Approximate values from a learned model (not calculations).

With ML-r2SCAN meta-GGA, we obtain for Rb2SrBeH6 (I-4m2) an electronic permittivity by r2SCAN of 2.89.
With ML-r2SCAN meta-GGA, we obtain for GeTe3 (P21/c) an electronic permittivity by r2SCAN of 14.7.
Calculations on Na5AuO4 (Fddd) with ML-r2SCAN meta-GGA yield an electronic permittivity by r2SCAN of 3.29.
With ML-r2SCAN meta-GGA, we obtain for Sc4In2O9 (P-3c1) an electronic permittivity by r2SCAN of 4.32.
With ML-HSE06 hybrid DFT, we obtain for MnY2F8 (C2/m) an electronic permittivity of 2.33.
Calculations on CaSbO3 (R3) with ML-r2SCAN meta-GGA yield an electronic permittivity by r2SCAN of 4.23.
With ML-HSE06 hybrid DFT, we obtain for HfMnSi2O7 (C2) an electronic permittivity of 3.19.
With ML-HSE06 hybrid DFT, we obtain for Ga24WB7N32 (P1) an electronic permittivity of 5.36.